Estimated by a model fitted to DFT

We ran ML-r2SCAN+rVV10 on the rutile RuO2(100)/MoSi2-type OsAl2(001) interface (remark: this method failed a lab check: work of separation) and found that its work of separation is 2.91 J/m². We ran ML-r2SCAN+rVV10 on the α-Ti3SiC2(0001)/rhombohedral La4Ti3O12(01-12) interface (remark: this method failed a lab check: work of separation) and found that its work of separation is 2.13 J/m².